Rough figures, taken from calculations and perturbed at random.

Based on approximate HSE06, the dopant energy at the interface relative to that in bulk Al₀.₅Ga₀.₅As for Zn in place of Al or Ga at the interface of Al0.5Ga0.5As on GaAs(001) (1.56×10¹⁴ per cm²) is estimated at -0.2 eV.
The dopant energy at the interface relative to that in bulk In₀.₅Al₀.₅As that approximate r2SCAN assigns to substitutional P on the As site at the In₀.₅Al₀.₅As/In₀.₅Ga₀.₅As(001) interface (areal density 0.72 × 10¹⁴ cm⁻²) is 0.05 eV.
The approximate HSE06 functional places the dopant energy at the interface relative to that in bulk Al₀.₂₅Ga₀.₇₅As for Sc incorporated on Al or Ga sites at the Al₀.₂₅Ga₀.₇₅As/GaAs(001) heterojunction interface (areal density 1.56 × 10¹⁴ cm⁻²) at about 0.0 eV.
Entry for Mg incorporated on Al or Ga sites at the AlN/GaN(0001) heterojunction interface (areal density 2.85 × 10¹⁴ cm⁻²): approximate HSE06 dopant energy at the interface relative to that in bulk GaN = about -0.11 eV.
Our approximate r2SCAN estimate of the dopant energy at the interface relative to that in bulk Al₀.₂₅Ga₀.₇₅As for Zn incorporated on Al or Ga sites at the Al₀.₂₅Ga₀.₇₅As/GaAs(001) heterojunction interface (areal density 0.78 × 10¹⁴ cm⁻²) is about -0.15 eV.
If approximate r2SCAN is used for Se incorporated on As or P sites at the In₀.₅Ga₀.₅As/InP(001) heterojunction interface (areal density 0.72 × 10¹⁴ cm⁻²), the resulting dopant energy at the interface relative to that in bulk InP is about -0.02 eV.
For substitutional Sn on Ge or Si sites at the Ge/Si₀.₂₅Ge₀.₇₅(001) interface (areal density 1.59 × 10¹⁴ cm⁻²) (remark: the alloy is an ordered stand-in), the approximate r2SCAN dopant energy at the interface relative to that in bulk Si₀.₂₅Ge₀.₇₅ is about -0.02 eV.
For a system consisting of Li as an interstitial at the interface of Si on Si0.75Ge0.25(001) (1.66×10¹⁴ per cm²) (remark: the alloy is an ordered stand-in), the approximate HSE06 interfacial segregation energy (Si bulk reference) is -0.2 eV.
With exchange and correlation described by approximate r2SCAN, the interfacial segregation energy (Si bulk reference) for the Ge/Si(001) heterojunction with Sb on an interfacial Ge or Si site (areal density 0.84 × 10¹⁴ cm⁻²) is about 0.01 eV.
If you need the dopant energy at the interface relative to that in bulk GaN for Sn incorporated on Al or Ga sites at the Al₀.₂₅Ga₀.₇₅N/GaN(0001) heterojunction interface (areal density 2.85 × 10¹⁴ cm⁻²), approximate r2SCAN gives 0.0 eV.
Here the interfacial segregation energy (Si bulk reference) for the Ge/Si(110) heterojunction with Bi on an interfacial Ge or Si site (areal density 0.8 × 10¹⁴ cm⁻²) is given by approximate r2SCAN as -0.07 eV.
